P4H6ClN3O4 (P21/c); ML-r2SCAN+rVV10; predicted VBM–CBM gap: 5.62 eV
Ag2 La1 Pd1 (Cmcm); ML-r²SCAN; αV/3 at room temperature: 16.4 10⁻⁶/K
bowieite (Rh2S3), (001) facet, from the bulk band edges; ML-r²SCAN; valence band maximum below the vacuum level: 5.95 eV
single-layer PbI2/Pt3Sn(111); ML-r2SCAN+rVV10; rigid work of separation: 0.34 J m-2
tetragonal Zr3Ge(110) on β-Lu2Si2O7(010); ML-r2SCAN+rVV10 (remark: this method failed a lab check); separation work: 2.11 J m-2
Cs1 F6 Np1 Rb1 (P-31c); ML-HSE; predicted VBM–CBM gap: 4.28 eV
Na1 S8 V5 (Cm); ML-r2SCAN+U and PBEsol+U; ε_inf: 14.0
Ni1 Pd2 Y6 (P21/m); ML-r²SCAN; predicted VBM–CBM gap: 0.00 eV
orthorhombic Al2TiO5(010)/SiO2(001) (I-42d) interface; ML-r2SCAN+rVV10 with HSE06 band edges; band offset VBM(Al2TiO5) − VBM(SiO2): 0.94 eV
La5Rh15B4 (P4/mmm); ML-r²SCAN; G-modulus: 63 GPa
Au1 Rh1 Sb1 (P21/c); ML-r²SCAN; intraband plasma frequency: 3.28 eV
K2PbF6 (P-31m); ML-PBE0; total (electronic + ionic) dielectric constant: 5.81
NbCa on amorphous SiO2; ML-r²SCAN (remark: a learned potential made the glass; this method failed a lab check); effective workfunction Φ_eff: 2.99 eV
Be1 O9 Si4 (P42); ML-HSE06 with spin-orbit coupling where it matters, over all directions; average electron effective mass: 0.55 mₑ
Mg5Pd4P6 (P2/m); ML-r2SCAN+rVV10; formation energy per atom: -0.62 eV/atom
Ca1 Mg23 O24 (Cmmm); ML-HSE; formation energy per atom: -2.79 eV/atom
P2 Sr1 Th1 (R-3m); ML-r2SCAN+rVV10; predicted VBM–CBM gap: 0.70 eV
Ga1 La14 Mg2 Mn16 Ru4 (R3m); ML-r²SCAN; B0: 48.6 GPa
Al4 Co3 Re1(10-17) slab (R-3m); an ML model of the study of adsorption in HSE06+D4 (starting from r2SCAN's structures); HSE06-D4 Ead of H: -1.07 eV
Ir6 Ru1 W1(112) slab (P4/mmm); ML-r²SCAN; work function Φ: 5.35 eV
Sb(0001) on Ti2N(111) (anti-rutile structure); ML-r2SCAN+rVV10 (remark: this method failed a lab check); ideal work of separation (W_sep): 1.31 J m-2
cubic HfW2(100) on monoclinic BiVO4(110); ML-r2SCAN+rVV10 (remark: this method failed a lab check); separation work: 3.52 J m-2
crystalline Ti3Mo/amorphous HfO2 interface, interfacial oxygen 2 nm⁻²; ML-r²SCAN (remark: a learned potential made the glass); unrelaxed work of adhesion: 3.90 J m-2
BaTiO3/LaAl0.5Y0.5O3 heterojunction on KNbO3(001); an ML model of a dielectric-dependent hybrid + spin-orbit coupling (remark: this method failed a lab check); band offset VBM(BaTiO3) − VBM(LaAl0.5Y0.5O3): 0.33 eV
InAlAs (75% In)/InGaSb (18.75% In) heterojunction on InP(001); ML-HSE06 + spin-orbit coupling (remark: this method failed a lab check); band offset VBM(In0.75Al0.25As) − VBM(In0.1875Ga0.8125Sb): -1.00 eV
Be2 F15 Pd1 Rb4 Rh1 (P2); ML-r²SCAN; predicted VBM–CBM gap: 1.23 eV
amorphous Si-Mg-B-O (cation ratio Si:Mg:B = 43:40:17); ML-r2SCAN with HSE06's shift (remark: a learned potential made the glass; this method failed a lab check); predicted band gap energy by the Tauc method: 6.22 eV
Bi1 F1 O3 S1 (P21/c); ML-r²SCAN; effective mass of holes: 2.95 mₑ
As3 F16 Mn4 P1 (Imm2); ML-r2SCAN+U (remark: without LO-TO splitting); ω_max(Γ): 732 cm-1
amorphous Si30.6Sr7.2O49.8N12.4; ML-r²SCAN (remark: a learned potential made the glass); static relative permittivity εr: 6.82
Sr2CaCrN4 (Pmmn); ML-r²SCAN; effective mass of holes: 1.46 mₑ
C6 Nb1 Ta5 (C2/m); ML-GGA-PBEsol; G-modulus: 231 GPa